Within ML-r2SCAN, Sr2Al4Ni4PtRh5 (P1) is found to have a plasma frequency of 2.61 eV. Within ML-r2SCAN, AcPd2Ge2 (C2/c) is found to have a plasma frequency of 3.45 eV. Ba4Zr8P3N6O6 (Pc) was studied in ML-r2SCAN, where its plasma frequency equals 1.75 eV. Mg11Ti4CoRu2Rh (Imm2) was studied in ML-r2SCAN, where its plasma frequency equals 2.13 eV. Within ML-r2SCAN, Mg2Ag9Al4 (P-3m1) is found to have a plasma frequency of 6.64 eV. PuF2 (Immm) was studied in ML-r2SCAN, where its plasma frequency equals 1.18 eV. Within ML-r2SCAN, Ta2InB2 (Cmmm) is found to have a plasma frequency of 4.77 eV. Within ML-r2SCAN, PaIr2Sn (P63/mmc) is found to have a plasma frequency of 3.25 eV. Within ML-r2SCAN, ScCu2 (Imma) is found to have a plasma frequency of 4.62 eV. Within ML-r2SCAN, ordered Mg0.5Zn0.5Cu2Ga (P4/mmm) is found to have a plasma frequency of 7.92 eV. Within ML-r2SCAN, DyY6BeGa3Fe5 (Cm) is found to have a plasma frequency of 1.59 eV. Ca3PdGa3Sn2 (P-62m) was studied in ML-r2SCAN, where its plasma frequency equals 3.66 eV. La2AgSi3 (R3m) was studied in ML-r2SCAN, where its plasma frequency equals 2.85 eV. Y8Al8Ag7Au (Cm) was studied in ML-r2SCAN, where its plasma frequency equals 2.71 eV. Zn4Cu2B (C2/m) was studied in ML-r2SCAN, where its plasma frequency equals 6.06 eV. Sc2CuRh2 (P4/mbm) was studied in ML-r2SCAN, where its plasma frequency equals 3.80 eV. Within ML-r2SCAN, Sr2Mg4Cu3Zn (P-4m2) is found to have a plasma frequency of 5.12 eV. Cu2SnSe2S (Cc) was studied in ML-r2SCAN, where its plasma frequency equals 0.41 eV. Within ML-r2SCAN, Ti4NbAu3 (P4/mmm) is found to have a plasma frequency of 3.77 eV. Within ML-r2SCAN, LaAu2Sb3 (Pc) is found to have a plasma frequency of 2.85 eV. Within ML-r2SCAN, Fe4Co3Ni (P4/nmm) is found to have a plasma frequency of 6.49 eV. Within ML-r2SCAN, Eu2Mg3Al15Au20 (I-4m2) is found to have a plasma frequency of 3.94 eV. YCa6V (P-6m2) was studied in ML-r2SCAN, where its plasma frequency equals 1.63 eV. Ta14NbRu (I-42d) was studied in ML-r2SCAN, where its plasma frequency equals 5.48 eV. Within ML-r2SCAN, VCuAgPtAu6 (Pmma) is found to have a plasma frequency of 3.76 eV. Within ML-r2SCAN, Sr3Ni7Ti2 (R-3m) is found to have a plasma frequency of 2.33 eV. Hf4MnCu (P4/mmm) was studied in ML-r2SCAN, where its plasma frequency equals 3.35 eV. Ti6Co10Ni3Pd4Pt5 (P4mm) was studied in ML-r2SCAN, where its plasma frequency equals 3.05 eV. Within ML-r2SCAN, Sr2BaMg (P4mm) is found to have a plasma frequency of 2.45 eV. SrNiAlSi2 (R-3m) was studied in ML-r2SCAN, where its plasma frequency equals 4.00 eV. Within ML-r2SCAN, Co2Zn6Pd (C2/m) is found to have a plasma frequency of 4.63 eV. Ba3HfMgIn2 (C2/m) was studied in ML-r2SCAN, where its plasma frequency equals 1.69 eV.